Learned estimates of DFT results for real and hypothetical materials

gallium bismuth oxide Ga5Bi3O [I4/mcm], (112) face
functional: ML-r2SCAN+rVV10
work function Φ: 4.17 eV

intermetallic MoSc3Al2 [Cmmm], (100) face
functional: ML-DFT (r2SCAN)
work function Φ: 3.78 eV

titanium niobium telluride TiNb2Te4 [C2/m], (20-1) face
functional: ML-DFT (r2SCAN)
work function Φ: 4.41 eV

Ca8P2N3 [C2/m], (021) face
functional: ML-DFT (r2SCAN)
work function Φ: 2.65 eV

ScIn5O4 [P4/nmm], (001) surface
functional: ML-DFT (r2SCAN)
work function Φ: 3.97 eV

barium zinc arsenide Ba3Zn2As4 [C2/m], (001) face
functional: ML-r2SCAN+rVV10
work function Φ: 3.14 eV

indium(I) sulfide (In2S) [P-3m1], (0001) face
functional: ML-DFT (r2SCAN)
work function Φ: 3.63 eV

calcium copper silver germanide CaCuAgGe2 [I-4m2], (001) face
functional: ML-DFT (r2SCAN)
work function Φ: 3.44 eV

intermetallic Co5Ga6 [Immm], (001) face
functional: ML-DFT (r2SCAN)
work function Φ: 4.62 eV

Eu3S3Fe [R-3], (01-15) face
functional: ML-r2SCAN+rVV10
work function Φ: 2.74 eV

intermetallic Ca5Au2Bi [I4/mcm], (001) face
functional: ML-DFT (r2SCAN)
work function Φ: 3.56 eV

In3SiO6 [R-3], (10-11) face
functional: ML-DFT (r2SCAN)
work function Φ: 4.41 eV